Machine-learning estimates, not calculations

Crystal	Theory	Remark	Work of separation W_sep [J/m^2]
P63/mmc Ti2AlC(0001) on Immm Rb2PtS2(001)	surrogate r2SCAN+rVV10	this method failed a lab check: work of separation	0.36
MoSi2-type TaNi₂(001)/cubic YSb(100) interface	surrogate r2SCAN+rVV10	-	2.82